Provenance: each value below was estimated by a machine-learned model emulating the named method, and none was calculated or measured. Some random noise has been added.

According to ML-predicted r²SCAN+rVV10, the relaxed work of separation (cost per unit area of detaching the film, with the impurity on the more favourable face) for anti-rutile-structured Ti2N (101) coated with La (111), with Cl at an areal density of 11.4 nm^-2 at the boundary (remark: this method has passed no lab check, and failed one on pairs that react) equals 1.2 J/m².
Modelling the interface between Sn (100) and rock salt-structured NbN (001) containing an amount of H equivalent to 1.30 ML (remark: not checked against measurements) with ML-predicted r²SCAN, one finds that the relaxed work of adhesion is 0.3 J/m².
Question: For the Sn–O complex (Sn_Ge–O_i) in diamond-cubic germanium, what is the E_bind for neutral defects (positive means attraction) in ML-predicted HSE06? Answer: 0.1 eV.
In ML-predicted r²SCAN, the energy of segregation (dopant at the optimal interface site minus dopant in the semiconductor) associated with interstitial Ta where Re meets Si (111) (remark: an idealized interface) is about -1.9 eV.
For B-terminated aluminium diboride-structured TiB2 (0001) coated with Li (110), with B at 8.8 atoms per nm² at the boundary (remark: not checked against measurements), we find the ML-predicted r²SCAN film-substrate work of separation (including relaxation, with the impurity remaining on the surface where it is more stable) to be 2.9 J/m².
As for the O_Si–Mo_i center in Si-I, the binding energy of the complex (> 0 is attractive) for neutral defects with ML-predicted HSE06 comes out at 2.46 eV.
Based on ML-predicted r²SCAN+rVV10, the relaxed separation work (lower of the values for leaving the impurity on the film or on the substrate) for the Al (001)/rock salt-structured MgO (001) interface after the addition of 11.4 atoms of H per square nanometre (remark: this method failed a lab check: a work of adhesion's change between two substrates) is estimated at about 0.54 J/m².
Question: For the Taᵢ-Ptᵢ complex in cubic CaF₂, what is the binding energy Eb (neutral defects, isolated defects minus complex) in ML-predicted HSE06? Answer: about 2.7 eV.
ML-predicted HSE06 binding energy for neutral pair from neutral constituents (isolated defects minus complex) for Ag on Sn's site next to In on Sn's site in alpha-SnO (P4/nmm): about -0.06 eV.
Going by ML-predicted r²SCAN, the work of separation (relaxed, with the impurity staying on whichever surface gives the lower energy) for TiN (001) on ilmenite-structured ZnTiO3 (10-14) with N at a coverage of 1/2 ML trapped beneath the film (remark: not checked against measurements) should be about 0.2 J/m².
Using ML-predicted r²SCAN+rVV10, we find that the film-substrate work of separation (including relaxation, with the impurity remaining on the surface where it is more stable) for Ti (0001) bonded to VSi-terminated A15-structured V3Si (001) with 10.1 P atoms per square nanometre in between (remark: this method has passed no lab check, and failed one on pairs that react) is 3.1 J/m².
In ML-predicted r²SCAN, the bulk-to-interface segregation energy associated with Mg on a host lattice site at the PdAs2/Si (001) interface (remark: an idealized interface) is about -3.0 eV.
Note on the Sn (100)-on-C49-structured HfSi2 (111) interface carrying 6.1 atoms/nm² of Ti (remark: this method has passed no lab check, and failed one on pairs that react): relaxed separation work with ML-predicted r²SCAN+rVV10 is about 2.5 J/m².
Question: For an interface between BeAu (relaxed from COD 1510595) and Si (111) containing an interstitial Nb atom (remark: an idealized interface), what is the bulk-to-interface segregation energy in ML-predicted r²SCAN? Answer: -1.8 eV.
In this work, the interfacial work of separation for the Pt (111)/rhombohedral trifluoride-structured AlF3 (01-12) junction incorporating C at a dose of 1.1e15 cm^-2 (remark: this method failed a lab check: a work of adhesion's change between two substrates) at the ML-predicted r²SCAN+rVV10 level is 0.3 J/m².
Our ML-predicted HSE06 estimate of the binding energy (positive if they attract) (between neutral defects) for the Cl interstitial adjacent to the Ta interstitial in GaSb (gallium(III) antimonide) is 0.6 eV.
